Estimated by a model fitted to DFT

With ML-predicted r2SCAN, we obtain for Sᵢ diffusion in orthorhombic disilicon dinitride oxide (charge state +2) a migration barrier of 0.89 eV.
With ML-predicted r2SCAN, we obtain for Nᵢ diffusion in rock-salt magnesium monoxide (charge state +3) a migration barrier of 1.33 eV.
Calculations on V(Ca)-mediated Ge(Ca) diffusion in fluorite-type calcium difluoride (charge state 0) with surrogate HSE06 yield a migration barrier of 1.94 eV.
With ML-estimated r2SCAN, we obtain for W migration by the vacancy mechanism in SiC (P63mc) (4H, on C's site, paired with a vacancy of C, charge +1) a migration barrier of 4.71 eV.
Calculations on Pdᵢ diffusion in monoclinic hafnium dioxide (charge state +2) with ML-HSE06 yield a migration barrier of 3.74 eV.
Calculations on Ga migration by the vacancy mechanism in ZrO2 (P42/nmc) (tetragonal, on Zr's site, paired with a vacancy of Zr, charge -5) with ML-estimated r2SCAN yield a migration barrier of 2.56 eV.
With ML-predicted r2SCAN, we obtain for V(N)-mediated P(N) diffusion in rock-salt titanium(III) nitride a migration barrier of 4.05 eV.
Calculations on Geᵢ diffusion in β-trisilicon tetranitride (charge state +4) with estimated HSE06 yield a migration barrier of 0.41 eV.
Calculations on Mnᵢ diffusion in rutile titanium(IV) oxide (charge state +3) with surrogate r2SCAN yield a migration barrier of 1.08 eV.
Calculations on Bᵢ diffusion in β-gallia (charge state +1) with ML-estimated r2SCAN yield a migration barrier of 1.27 eV.
Calculations on Gaᵢ diffusion in corundum aluminium oxide (charge state -1) with surrogate r2SCAN yield a migration barrier of 1.69 eV.
With ML-r2SCAN, we obtain for Iᵢ diffusion in bixbyite indium sesquioxide (charge state -1) a migration barrier of 1.47 eV.
With surrogate r2SCAN, we obtain for Taᵢ diffusion in zinc-blende ZnTe (charge state +1) a migration barrier of 1.32 eV.
Calculations on Auᵢ diffusion in wurtzite beryllium monoxide (charge state +1) with estimated r2SCAN yield a migration barrier of 0.71 eV.
With estimated r2SCAN, we obtain for C migration by the vacancy mechanism in GaSb (F-43m) (zinc-blende, on Ga's site, paired with a vacancy of Ga, charge +2) a migration barrier of 2.31 eV.
With ML-predicted HSE06, we obtain for Sb migration by the interstitial mechanism in AlAs (F-43m) (zinc-blende, charge +1) a migration barrier of 0.89 eV.